ML-r2SCAN+rVV10 predicts that CsGd2Ag3Po5 (space group Cmcm) (at 300 K) has a κ_lat without phonon-isotope scattering of 0.59 W/m·K.